Surrogate-model predictions

estimated r2SCAN+rVV10 run on BaMoO3(100) [Pm-3m]/LaGa2(10-11) [P6/mmm] stack finished: work of separation = 2 J/m^2
estimated r2SCAN+rVV10 run on YB2(10-11) [P6/mmm]/BaSiF6(10-10) [R-3m] stack (remark: this method failed a lab check: work of separation) finished: work of separation = 0.8 J/m^2
estimated r2SCAN+rVV10 run on Pbam PbZrO3(001) on Fm-3m CsF(100) finished: work of separation = 1.6 J/m^2
estimated r2SCAN+rVV10 run on Pm-3m LaB6(111) on Pnnm Ti2Se(010) finished: work of separation = 2.1 J/m^2
estimated r2SCAN+rVV10 run on FeB(001) [Pnma]/CaAl4O7(100) [C2/c] stack (remark: this method failed a lab check: work of separation) finished: work of separation = 1.1 J/m^2
estimated r2SCAN+rVV10 run on LaGa2(0001) [P6/mmm]/MgTiO3(0001) [R-3] stack (remark: this method failed a lab check: work of separation) finished: work of separation = 2 J/m^2
estimated r2SCAN+rVV10 run on VB(010) [Cmcm]/Na(111) [Im-3m] stack finished: work of separation = 1.1 J/m^2
estimated r2SCAN+rVV10 run on PdSi(101) [Pnma]/Ag2O(100) [Pn-3m] stack (remark: this method failed a lab check: work of separation) finished: work of separation = 2.2 J/m^2
estimated r2SCAN+rVV10 run on BaSiN2(010) [Cmce]/LaTaO4(100) [P21/c] stack finished: work of separation = 0.8 J/m^2
estimated r2SCAN+rVV10 run on TaNi3(001) [Pmmn]/Mg(10-10) [P63/mmc] stack finished: work of separation = 3 J/m^2
estimated r2SCAN+rVV10 run on CuAl(11-2) [C2/m]/CoSn2(101) [I4/mcm] stack finished: work of separation = 2.1 J/m^2
estimated r2SCAN+rVV10 run on Nb(110) [Im-3m]/SmSI(0001) [R-3m] stack (remark: this method failed a lab check: work of separation) finished: work of separation = 0.8 J/m^2